According to ML-RPBE, the (10-3) face of NiRhCuIn (P2) has an E_ads(H) from RPBE of -0.48 eV. At the ML-DFT (r2SCAN) level, the (311) face of Ta7NiGe16 (P222) shows a r2SCAN-calculated hydrogen adsorption energy ΔE_H of -0.29 eV. According to ML-DFT (r2SCAN), the (01-15) face of ordered Ni3AgSn0.25Ge0.75Te (R3m) has a r2SCAN-calculated fluorine adsorption energy ΔE_F of -0.59 eV. At the ML model of the study of adsorption in HSE06 (starting from r²SCAN's structures) level, the (20-21) surface of YScWO6 (P-31c) shows a HSE06 adsorption energy of H of 0.10 eV. At the ML-RPBE level, the (100) face of Re7WN8 (Fm-3m) shows an E_ads(C) from RPBE of 2.04 eV. According to ML-DFT (r2SCAN), the (100) surface of VCoIrAl (F-43m) has a r2SCAN-calculated hydrogen adsorption energy ΔE_H of -0.83 eV. According to ML-DFT (r2SCAN), the (0001) face of ReRh3 (P6_3/mmc) has a r2SCAN E_ad(H2O) of -0.65 eV. According to an ML model of the study of adsorption in HSE06 (starting from r²SCAN's structures), the (001) surface of IrCuGa2 (Cmme) has an adsorption energy E_ads of COOH calculated with the HSE06 hybrid functional of -1.03 eV.